Neural-network predictions for possibly hypothetical materials (not simulated directly):

## Si2GaSe4 (Fd-3m)
ML-DFT-r2SCAN results
imaginary part of the interband dielectric function at 2 eV: 2.04

## CH3CsN2O (P212121)
ML-r2SCAN+rVV10 results
largest gap in the vibrational density of states (VDOS): 1403 cm⁻¹